Machine-learning estimates, not calculations

{"compound": "Fm-3m Pb(111) on R-3m MoB2(10-14)", "method": "surrogate r²SCAN+rVV10", "work of separation per unit area [J/m²]": 1.8}
{"compound": "Pbam Y4C5 (010) on top of P-421c Pd4Se (100)", "method": "surrogate r²SCAN+rVV10", "work of separation per unit area [J/m²]": 3.4}
{"compound": "P42/mnm GeO2 (110) on top of Pm-3m KTaO3 (110)", "method": "surrogate r²SCAN+rVV10", "work of separation per unit area [J/m²]": 0.6}
{"compound": "Pa-3 PtAs2 (110) on top of P21/c As2Se3 (010)", "method": "surrogate r²SCAN+rVV10", "work of separation per unit area [J/m²]": 0.6}
{"compound": "P4/nmm SnO (001) on top of R-3 BiI3 (0001)", "method": "surrogate r²SCAN+rVV10", "work of separation per unit area [J/m²]": 0.2}
{"compound": "P-4m2 InGaP2 (100) [zincblende (110)] on top of R-3m CaCN2 (11-20)", "method": "surrogate r²SCAN+rVV10", "work of separation per unit area [J/m²]": 0.9}
{"compound": "P4/mmm CoPt (100) on top of R-3m KSmS2 (10-14)", "method": "surrogate r²SCAN+rVV10", "remark": "this method failed a lab check: work of separation", "work of separation per unit area [J/m²]": 1.7}
{"compound": "P63/mmc Ti2AlC (0001) on top of R-3m MoB2 (10-14)", "method": "surrogate r²SCAN+rVV10", "work of separation per unit area [J/m²]": 4.9}
{"compound": "I-42d CuGaS2 (110) on top of P3121 Te (10-10)", "method": "surrogate r²SCAN+rVV10", "work of separation per unit area [J/m²]": 0.4}
{"compound": "P42/mnm MnO2 (100) on top of P2/c ScTaO4 (110)", "method": "surrogate r²SCAN+rVV10", "work of separation per unit area [J/m²]": 1.5}
{"compound": "P63/mmc Lu (10-10) on top of I4/mcm Hf2Si (001)", "method": "surrogate r²SCAN+rVV10", "work of separation per unit area [J/m²]": 3.3}
{"compound": "R-3m HgIn (01-12) on top of Fm-3m TaC (100)", "method": "surrogate r²SCAN+rVV10", "work of separation per unit area [J/m²]": 1.1}
{"compound": "P6422 TaSi2 (10-11) on top of P63/mmc Ru (0001)", "method": "surrogate r²SCAN+rVV10", "work of separation per unit area [J/m²]": 4.6}
{"compound": "R-3m Y2C (10-14) on top of Immm K2PtS2 (001)", "method": "surrogate r²SCAN+rVV10", "remark": "this method failed a lab check: work of separation", "work of separation per unit area [J/m²]": 0.8}
{"compound": "Fm-3m RbH (110) on top of P63/mmc MoSe2 (0001)", "method": "surrogate r²SCAN+rVV10", "work of separation per unit area [J/m²]": 0.3}
{"compound": "C2/m Lu2Si2O7 (110) on top of R-3m YOF (0001)", "method": "surrogate r²SCAN+rVV10", "work of separation per unit area [J/m²]": 1.2}
{"compound": "P42/mnm CrO2 (110) on top of Pm-3m TbHg (110)", "method": "surrogate r²SCAN+rVV10", "work of separation per unit area [J/m²]": 3.6}
{"compound": "Cmc21 Rb2Se3(010) on P4/nmm AgLaOS(001)", "method": "surrogate r²SCAN+rVV10", "work of separation per unit area [J/m²]": 1}
{"compound": "I41/amd Zr9S2 (001) on top of P42/ncm AuBr (001)", "method": "surrogate r²SCAN+rVV10", "remark": "this method failed a lab check: work of separation", "work of separation per unit area [J/m²]": 3.1}
{"compound": "P42/nmc HfO2 (100) on top of Pm-3m ScF3 (110)", "method": "surrogate r²SCAN+rVV10", "work of separation per unit area [J/m²]": 1.5}
{"compound": "Fm-3m LaSe (100) on top of Pm-3m KMgH3 (110)", "method": "surrogate r²SCAN+rVV10", "remark": "this method failed a lab check: work of separation", "work of separation per unit area [J/m²]": 0.8}
{"compound": "P63/mmc Nb2AlC (0001) on top of P6/mmm SrPd5 (0001)", "method": "surrogate r²SCAN+rVV10", "work of separation per unit area [J/m²]": 5.4}
{"compound": "Fm-3m VN(100) on Cmce BaB2Se6(001)", "method": "surrogate r²SCAN+rVV10", "remark": "this method failed a lab check: work of separation", "work of separation per unit area [J/m²]": 0.5}
{"compound": "R-3m PtTe (0001) on top of P-3m1 HfTe2 (0001)", "method": "surrogate r²SCAN+rVV10", "work of separation per unit area [J/m²]": 0.4}
{"compound": "Sn(100) on CdF2(111) (fluorite structure)", "method": "surrogate r²SCAN+rVV10", "remark": "this method failed a lab check: a work of adhesion's change between two substrates", "interface separation energy [J/m²]": 0.5}
{"compound": "C2/m Ni3Sn4(100) on Fm-3m RbF(100)", "method": "surrogate r²SCAN+rVV10", "remark": "this method failed a lab check: work of separation", "work of separation per unit area [J/m²]": 0.7}
{"compound": "Pnma NiSi(011) on P4/nmm LaSF(101)", "method": "surrogate r²SCAN+rVV10", "remark": "this method failed a lab check: work of separation", "work of separation per unit area [J/m²]": 1.1}
{"compound": "P-3m1 Sb2Te (0001) on top of P42/mnm IrO2 (101)", "method": "surrogate r²SCAN+rVV10", "work of separation per unit area [J/m²]": 1.1}
{"compound": "P-3m1 MgAl2C2 (10-11) on top of C2/c LaNbO4 (110)", "method": "surrogate r²SCAN+rVV10", "work of separation per unit area [J/m²]": 1.3}
{"compound": "P63/mmc Ti2AlN (0001) on top of P-3m1 Sb2Te (0001)", "method": "surrogate r²SCAN+rVV10", "work of separation per unit area [J/m²]": 2.2}
{"compound": "P4/mmm TaRu (110) on top of Fm-3m HfC (100)", "method": "surrogate r²SCAN+rVV10", "work of separation per unit area [J/m²]": 3.7}
{"compound": "Pm-3m ScPt (110) on top of Pm-3m HfRu (110)", "method": "surrogate r²SCAN+rVV10", "work of separation per unit area [J/m²]": 4.1}